## HoBiSr2O6 (space group R-3)
ML-r2SCAN meta-GGA results
hole effective mass: 2.39 m0

## InBiP2Se6 (space group P21/c)
ML-r²SCAN+rVV10 results
hole effective mass: 1.39 m0

## C15H10BrNO2 (space group P-1)
ML-r²SCAN+rVV10 results
hole effective mass: 7.4 m0

## C9H13Cl2CoNS2 (space group P-1)
ML-r²SCAN+rVV10, averaged at 300 K results
mean hole effective mass mh*: 21.6 m0